Within ML-r2SCAN meta-GGA, Sc$_4$CoTe (No. 11) is found to have a plasma frequency of 1.51 eV.
Within ML-r2SCAN meta-GGA, Mn8Co13Sb8 (R3m) is found to have a plasma frequency of 3.00 eV.